Estimates, from a fitted model

# ML-estimated a-axis lattice constant [Angstrom]
NdFe4Al8 [I4/mmm] is 8.88
Ba₃Br₂Er₂O₅ [I4/mmm] is 4.286
Mo₂O₈RbV [P3̄m1] is 5.709
YNi₄.₅₂Ga₀.₄₈ [P6/mmm] is 5.044
BrLaMn₂O₄ [P4/mmm] is 4.208
Ir₂Pd₂Pr [P4/nmm] is 4.323
MgSc₂Si₂ [P4/mbm] is 7.09
AlIrSc [P6̄2m] is 7.41
Mo2TaCoC2 [P63/mmc] is 3.479
Al₀.₉₄₅V₀.₉₇Zn₀.₁₀₅Ni₁.₉₈ [Fm3̄m] is 6.012
F₄KLu [I4₁/a] is 5.979
Al₀.₃₄Bi₀.₆₆CZr₂ [P6₃/mmc] is 3.515
Mg₀.₉₁₂Ge₀.₁₀₈Ni₀.₉₄₀₈Pd₀.₀₃₉₂ [Pm3̄m] is 6.62
ScCoZn₀.₉₉Mn₀.₀₁O₄ [R3̄m] is 4.768
Sr₂Ru₀.₄Fe₀.₆O₄ [I4/mmm] is 4.245
AgNaSe [P4/nmm] is 4.870
HoNdTl [P6̄2m] is 5.971
P4Cr2O [Fd-3m] is 10.24
Mg0.64Ca0.36O [Fm-3m] is 3.766
H₃O₉Sc₂Ta₃ [P6₃/m] is 6.46
MoMnAuAl [F-43m] is 6.171
Mn1.3Fe1.7Sn [P63/mmc] is 5.324
NTe₂Zr₄ [Fd3̄m] is 10.50
Ti3As2S9 [P4bm] is 7.75